Estimates, from a fitted model

# ML-estimated static dielectric constant; ML-estimated Debye θ [K]
PbTi0.72Hf0.28O3 200 300
SrZrWO6 27.1 400
FeAlSe2 10.8 230
CdTi3S7 30.5 310
CoSi2O10V2 8.5 540
AlInO3 11.4 610
Eu2B5IO9 7.1 390
Ba3O4 20.1 260
TePO6 8.2 450
Sc0.95Al0.05N 45.8 840
CaSr2Si2O7 9.5 500
magnesium metastannate [R-3c, no. 167] 10.8 580
GaAs0.15N0.85 11.0 550
GaNdSrO4 19.5 460
SbO2F 12.1 400
Ca3CoO7Ta 17.2 490
Ba3Sn3Bi2Se4O24 14.3 300
MoAgLiO4 8.0 260
Ba1.97Sr0.03LaNbCe0.018O6.04 44.5 330
BiEuS3O12 11.0 320
PbSn0.51Ti0.49O3 808 310
ScLi2Si4HO11 6.5 610
CeBi2Te5 62 160
Ca2O6TiZr 87 610
Co1.73O4Zn1.27 10.8 520
Nb0.05V1.95O5 20.3 450
La12RuO20 21.9 370
CsB2SbO6 7.4 370
Ce0.99Y0.01O1.99 23.6 460
Ca3NdB3O9 10.7 500
NiGeO2 9.9 380
V3Zr2Ca3Li3O16 14.1 480